Approximate values: calculated results with some random noise added.

For the segregation energy from bulk In<sub>0.5</sub>Ga<sub>0.5</sub>As of boron incorporated on aluminum, gallium or indium sites at the interface between In<sub>0.5</sub>Al<sub>0.5</sub>As and the In<sub>0.5</sub>Ga<sub>0.5</sub>As(001) substrate (0.72×10¹⁴/cm²), approximate r²SCAN yields 0.0 eV.
Approximate r²SCAN segregation energy relative to bulk germanium for Se incorporated on Ge or Si sites at the boundary between the Ge layer and the underlying Si(110) (1.59×10¹⁴/cm²): 0.08 eV.
The short answer is that the approximate HSE segregation energy from bulk GaAs for S in place of As at the interface of In0.25Ga0.75As on GaAs(001) (1.56×10¹⁴ per cm²) is about -0.11 eV.
Within the approximate r²SCAN approximation, the segregation energy from bulk GaN for P replacing N at the interface between AlN and the GaN(0001) substrate (0.71×10¹⁴/cm²) takes the value about 0.02 eV.
In this work, the segregation energy relative to bulk silicon for Tl incorporated on Ge or Si sites at the boundary between the Ge layer and the underlying Si(110) (1.59×10¹⁴/cm²) at the approximate HSE level is -0.3 eV.
For Sb replacing N at the interface between Al<sub>0.25</sub>Ga<sub>0.75</sub>N and the GaN(0001) substrate (0.71×10¹⁴/cm²), the segregation energy from bulk GaN expected from approximate r²SCAN is about 0.02 eV.
In the approximate r²SCAN description of Zn in place of Ga at the interface of InAs on GaSb(001) (1.33×10¹⁴ per cm²), the segregation energy from bulk GaSb is 0.0 eV.
Checked the approximate r²SCAN segregation energy relative to bulk silicon for substitutional Se on the Si site at the GaP/Si(001) interface (1.69×10¹⁴/cm²) and got about -0.10 eV.
For Te in place of N at the interface of AlN on GaN(0001) (2.85×10¹⁴ per cm²), the segregation energy from bulk AlN at the approximate r²SCAN level of theory is about -1.33 eV.
Note that the approximate r²SCAN segregation energy from bulk In<sub>0.25</sub>Ga<sub>0.75</sub>As for Ga- or In-site Sc at the In<sub>0.25</sub>Ga<sub>0.75</sub>As-on-GaAs(001) interface (0.78×10¹⁴/cm²) is about 0.03 eV.
For substitutional Mg on the Ge site at the GaAs/Ge(110) interface (1.46×10¹⁴/cm²), the segregation energy relative to bulk germanium expected from approximate r²SCAN is about -0.3 eV.
The value we adopt for the approximate r²SCAN segregation energy from bulk In<sub>0.5</sub>Ga<sub>0.5</sub>As of Ga- or In-site Sc at the In<sub>0.5</sub>Ga<sub>0.5</sub>As-on-InP(001) interface (1.43×10¹⁴/cm²) is about -0.14 eV.
The approximate r²SCAN result for the segregation energy from bulk Al<sub>0.5</sub>Ga<sub>0.5</sub>As of Bi replacing As at the interface between Al<sub>0.5</sub>Ga<sub>0.5</sub>As and the GaAs(001) substrate (0.78×10¹⁴/cm²) is -0.21 eV.
For As replacing Ge or Si at the interface between Si<sub>0.5</sub>Ge<sub>0.5</sub> and the Si(001) substrate (1.69×10¹⁴/cm²) (remark: the alloy is an ordered stand-in), the segregation energy relative to bulk silicon at the approximate HSE level of theory is about 0.0 eV.
Note on Se in place of As or P at the interface of In0.5Al0.5As on InP(001) (0.72×10¹⁴ per cm²): segregation energy from bulk In<sub>0.5</sub>Al<sub>0.5</sub>As with approximate r²SCAN is about -0.1 eV.
